ML estimates for real and hypothetical materials (not first-principles results).

CaYIn3F14 (R-3), F vacancy | ML-HSE (remark: further charges may be stable) | E(−/0) - E_VBM 6.03 eV
CuAuIn₂S₄ (Fmm2), Ag_In | ML-r2SCAN with HSE06 band edges (remark: further charges may be stable) | E(−/0) - E_VBM 0.50 eV
Ca₃In₂As₄ (C2/c), Asᵢ | ML-HSE (remark: further charges may be stable) | E(−/0) - E_VBM 0.32 eV
AgMg₂GaO₄ (I4̄2m), Vac_Ag | ML-r2SCAN with HSE06 band edges (remark: further charges may be stable) | E(−/0) - E_VBM 1.35 eV
Sb₂Te₂S (R3̄m), N_S | ML-HSE (remark: further charges may be stable) | E(−/0) - E_VBM 0.00 eV
Ag₂Mo₂O₇ (P1̄), Nb_Mo | ML-DD-RSH-CAM (remark: further charges may be stable) | E(−/0) - E_VBM 1.28 eV
CdGeP₂ (I4̄2d), Pᵢ | ML-HSE (remark: further charges may be stable) | E(−/0) - E_VBM 1.13 eV
MgCa₃O₄ (P4̄3m), F_O | ML-HSE (remark: further charges may be stable) | E(−/0) - E_VBM 5.04 eV
Na₃Ca₃InP₄ (P6₃mc), Sn_P | ML-HSE (remark: further charges may be stable) | E(−/0) - E_VBM 0.66 eV
HgGa2S2 (P-3m1), Ga vacancy | ML-r2SCAN with HSE06 band edges (remark: further charges may be stable) | E(−/0) - E_VBM 0.23 eV
Sr2TaN3 (C2/c), W on Ta's site | ML-DD-RSH-CAM (remark: further charges may be stable) | E(−/0) - E_VBM 3.60 eV
Na2AgPbF8 (Cmmm), Ca on Na's site | ML-r2SCAN with HSE06 band edges (remark: further charges may be stable) | E(−/0) - E_VBM 3.08 eV
SrMgAsBr (P4/nmm), As on Br's site | ML-r2SCAN with HSE06 band edges (remark: further charges may be stable) | E(−/0) - E_VBM 0.94 eV
CuBS₂ (I4̄2d), N_S | ML-r2SCAN with HSE06 band edges (remark: further charges may be stable) | E(−/0) - E_VBM 0.37 eV
Y₂CuGaSe₅ (Cmc2₁), Vac_Cu | ML-HSE (remark: further charges may be stable) | E(−/0) - E_VBM 0.06 eV
Bi₂MnSnS₆ (P2₁), Vac_Sn | ML-HSE (remark: further charges may be stable) | E(−/0) - E_VBM 0.75 eV
Bi2OS2 (P4/nmm), Pb on Bi's site | ML-r2SCAN+rVV10 with HSE06 band edges (remark: further charges may be stable) | E(−/0) - E_VBM 0.04 eV
BaRh₂Ge₄S₆ (Pbca), N_S | ML-r2SCAN with HSE06 band edges (remark: further charges may be stable) | E(−/0) - E_VBM 0.18 eV
Ge(SeO₃)₂ (Pa3̄), F_O | ML-r2SCAN with HSE06 band edges (remark: further charges may be stable) | E(−/0) - E_VBM 4.18 eV
HoVO₄ (C2/c), Co_V | ML-r2SCAN with HSE06 band edges (remark: further charges may be stable; 4f levels left out) | E(−/0) - E_VBM 1.84 eV
Au₃NdO₆ (P1̄), Oᵢ | ML-r2SCAN with HSE06 band edges (remark: further charges may be stable; 4f levels left out) | E(−/0) - E_VBM 1.86 eV
RbAgSe₄ (P2₁2₁2₁), As_Se | ML-HSE (remark: further charges may be stable) | E(−/0) - E_VBM 1.07 eV
NaGaH₄ (P4₂/nmc), Au_Ga | ML-r2SCAN with HSE06 band edges (remark: further charges may be stable) | E(−/0) - E_VBM 3.88 eV
CsPO₃ (Pnma), Vac_O | ML-HSE (remark: further charges may be stable) | E(−/0) - E_VBM 6.29 eV
Nd₃AgSiS₇ (P6₃), Vac_Nd | ML-r2SCAN+rVV10 with HSE06 band edges (remark: further charges may be stable; 4f levels left out) | E(−/0) - E_VBM 0.71 eV
InGaAs14P16 (P-1), Mg on As's site | ML-r2SCAN+rVV10 with HSE06 band edges (remark: further charges may be stable) | E(−/0) - E_VBM 0.43 eV
B3 SrS, N_S | ML-HSE (remark: further charges may be stable) | E(−/0) - E_VBM 2.13 eV
CuC2N3 (Cmcm), Mg on Cu's site | ML-HSE (remark: further charges may be stable) | E(−/0) - E_VBM 3.41 eV
ZnZrN₂ (I4₁/amd), Vac_Zr | ML-r2SCAN with HSE06 band edges (remark: further charges may be stable) | E(−/0) - E_VBM 0.64 eV
Ge₄TeS₃ (P1̄), Vac_Te | ML-DD-RSH-CAM (remark: further charges may be stable) | E(−/0) - E_VBM 0.73 eV
FrTlF₃ (Fm3̄m), Vac_Fr | ML-HSE (remark: further charges may be stable) | E(−/0) - E_VBM 0.46 eV
Ti2Pt2MgSi (Pm), Mg vacancy | ML-HSE (remark: further charges may be stable) | E(−/0) - E_VBM 0.20 eV